Surrogate-model predictions

[estimated DFT-r2SCAN] HfO2 in Pca21, Pd migration by the interstitial mechanism, polar orthorhombic, charge 0: migration barrier = 1.12 eV
[ML-estimated DFT-r2SCAN] magnesium oxide, vacancy-mediated Se diffusion on the O sublattice, q = +2: migration barrier = 2.8 eV